LaAl5Ni2 (Immm) by ML-DFT (r2SCAN) => transverse sound speed 3.73 km/s
tetragonal Ti3Mg2 (P4/mmm, tetragonal) by ML-DFT (r2SCAN) => transverse sound speed 3.42 km/s
Sb3As (Pm-3n) by ML-DFT (r2SCAN) => transverse sound speed 2.09 km/s
CePtSc (P-62m) by ML-DFT (r2SCAN) => transverse sound speed 1.63 km/s
rhombohedral CuSnTe2 (R-3m, rhombohedral) by ML-r2SCAN+rVV10 => transverse sound speed 1.94 km/s
tetragonal Ca10LaScBi5Sb4 (I4/mmm, tetragonal) by ML-r2SCAN+rVV10 => transverse sound speed 2.23 km/s
orthorhombic CaPtSn2 (Pnma, orthorhombic) by ML-DFT (r2SCAN) => transverse sound speed 2.10 km/s
orthorhombic Ta2RhB2 (Immm, orthorhombic) by ML-DFT (r2SCAN) => transverse sound speed 3.53 km/s
monoclinic Rb2HfO2(O2) (C2/c, monoclinic) by ML-r2SCAN+U => transverse sound speed 1.96 km/s
orthorhombic Sr4Zn7Ga8MoRh12 (Cmmm, orthorhombic) by ML-DFT (r2SCAN) => transverse sound speed 2.49 km/s
Y4AsS3 (Cmmm) by ML-DFT (r2SCAN) => transverse sound speed 3.34 km/s
tetragonal Ca2Rh3PdAs4 (P-4m2, tetragonal) by ML-DFT (r2SCAN) => transverse sound speed 1.86 km/s